A fitted model's guesses for materials that may not exist (not simulated directly).

According to ML-r²SCAN, Zr3Ti5N8 [R-3m] has a universal anisotropy index of 0.162.
According to ML-r²SCAN, ScMo2Pt2 [P4/mbm] has a universal anisotropy index of 0.44.
According to ML-r2SCAN+rVV10, ordered Mg₀.₈Zn₀.₂S [R3m, rhombohedral] has a universal anisotropy index of 0.84.
According to ML-r²SCAN, Zn2Co [Fddd] has a universal anisotropy index of 1.78.